Output of a DFT surrogate (not calculations).

We ran ML-r2SCAN+rVV10 on Cs$_2$PaIBr$_5$ (#107) and found that its electron density of states mass is 12.1 m_e.
When Y$_5$V$_2$O$_{12}$ (#1) is calculated with ML-r2SCAN+U, the electron density of states mass is 9.2 m_e.
We ran ML-r2SCAN meta-GGA on SrMgNiH$_4$ (#198) and found that its electron density of states mass is 5.2 m_e.
We ran ML-r2SCAN+rVV10 on Cs$_2$RbGd$_2$Br$_9$ (#164) and found that its electron density of states mass is 27 m_e.
When BaCdPtO$_4$ (#74) is calculated with ML-r2SCAN meta-GGA, the electron density of states mass is 1.61 m_e.
When CdTi4(AsO4)6 (R32) is calculated with ML-r2SCAN meta-GGA, the electron density of states mass is 11.3 m_e.
When K$_2$PtSe$_8$ (#142) is calculated with ML-r2SCAN+rVV10, the electron density of states mass is 1.37 m_e.
When Rb$_3$La$_2$YS$_6$ (#12) is calculated with ML-r2SCAN+rVV10, the electron density of states mass is 1.33 m_e.
We ran ML-r2SCAN meta-GGA on BaAu$_2$F$_8$ (#97) and found that its electron density of states mass is 8.7 m_e.
When C$_4$H$_2$O$_4$Ba (#14) is calculated with ML-r2SCAN+rVV10, the electron density of states mass is 5.8 m_e.
We ran ML-r2SCAN+rVV10 on Bi$_2$As$_{27}$PbF$_{15}$ (#2) and found that its electron density of states mass is 1.33 m_e.
We ran ML-r2SCAN+U on CoAsF5 (C2/c) and found that its electron density of states mass is 16.0 m_e.
We ran ML-r2SCAN+rVV10 on As$_2$Sr$_3$ (#62) and found that its electron density of states mass is 0.227 m_e.
When AuAlGeS$_3$ (#63) is calculated with ML-r2SCAN meta-GGA, the electron density of states mass is 0.77 m_e.
We ran ML-r2SCAN+rVV10 on gamma-Sr$_2$GeSe$_4$ and found that its electron density of states mass is 0.55 m_e.
We ran ML-r2SCAN meta-GGA on LuSnF7 (P21) and found that its electron density of states mass is 0.70 m_e.
When Ni$_2$OCl$_3$ (#12) is calculated with ML-r2SCAN+rVV10, the electron density of states mass is 8.5 m_e.
When Nb$_3$Pd$_7$O$_2$F$_{19}$ (#15) is calculated with ML-r2SCAN meta-GGA, the electron density of states mass is 12.7 m_e.
We ran ML-r2SCAN meta-GGA on NaHg$_2$GaF$_8$ (#10) and found that its electron density of states mass is 0.54 m_e.
When Ba4FeRu2O10 (Cmce) is calculated with ML-r2SCAN+U, the electron density of states mass is 9.2 m_e.
We ran ML-r2SCAN meta-GGA on CsAgBe$_2$F$_6$ (#15) and found that its electron density of states mass is 0.69 m_e.
When K$_6$NbLiAs$_4$ (#62) is calculated with ML-r2SCAN+rVV10, the electron density of states mass is 3.2 m_e.
When CuMnGaF$_6$ (#163) is calculated with ML-r2SCAN+U, the electron density of states mass is 0.47 m_e.
When FrK$_2$RbF$_4$ (#1) is calculated with ML-r2SCAN+rVV10, the electron density of states mass is 0.49 m_e.